{"formula": "WC contact on ZnO(101̄0)", "xc": "ML-r2SCAN with HSE06 band edges", "remark": "this method failed a lab check", "electron barrier [eV]": -0.03}
{"formula": "tetragonal Bi₂O₂Te(103)/orthorhombic LaYO₃(100)", "xc": "ML-r2SCAN+rVV10", "remark": "this method failed a lab check", "work of separation [J/m²]": 1.17}
{"formula": "AlBiTe", "sg": "#14", "xc": "ML-r2SCAN", "bulk modulus [GPa]": 15.2}
{"formula": "GeHfTe(112) surface", "sg": "#129", "xc": "ML-r2SCAN", "work function [eV]": 4.59}
{"formula": "Ac₂Mn₂O₇", "sg": "#227", "xc": "ML-r2SCAN", "bulk modulus [GPa]": 177}
{"formula": "PtNb3", "sg": "R-3m", "xc": "ML-r2SCAN", "plasma frequency [eV]": 4.01}
{"formula": "Na2RbInCl6", "sg": "P-1", "xc": "ML-r2SCAN+U+rVV10", "estimated band gap [eV]": 4.30}
{"formula": "AlInTe₃", "sg": "#156", "xc": "ML-r2SCAN+rVV10", "energy of formation [eV per atom]": -0.44}
{"formula": "FeCo2TaTe6", "sg": "R3", "xc": "ML-HSE06", "estimated band gap [eV]": 0.00}
{"formula": "Ru", "sg": "Fm-3m", "case": "dilute Al solute", "xc": "ML-r2SCAN", "heat of solution from its element [eV]": -0.97}
{"formula": "Al₆Os₄SiZn", "sg": "#99", "xc": "ML-r2SCAN", "energy of formation [eV per atom]": -0.52}
{"formula": "Pd₂B contact on GaAs(001)", "xc": "ML-r2SCAN with HSE06 band edges", "remark": "this method failed a lab check", "electron barrier [eV]": 0.71}
{"formula": "GaIn₃O₆", "sg": "#148", "case": "iridium-on-oxygen substitution (Ir(O))", "xc": "ML-HSE06", "remark": "further charges may be stable", "transition level above valence band (+1/0) [eV]": 2.29}
{"formula": "Hg₀.₃₁₂₅Zn₀.₆₈₇₅Se₀.₅₆₂₅Te₀.₄₃₇₅/InGaAs (93.75% In) on In₀.₈₁₂₅Ga₀.₁₈₇₅As₀.₃₁₂₅P₀.₆₈₇₅(110)", "xc": "ML-HSE06 + SOC", "remark": "this method failed a lab check", "electron barrier from the first layer into the second [eV]": -0.40}
{"formula": "HfBaCu2", "sg": "Cm", "case": "(010) surface", "xc": "ML-r2SCAN", "surface energy [J/m²]": 0.86}
{"formula": "SbAsO₄ in bilayer form", "xc": "ML-r2SCAN+rVV10", "remark": "this method failed a lab check", "work of separation [J/m²]": 0.436}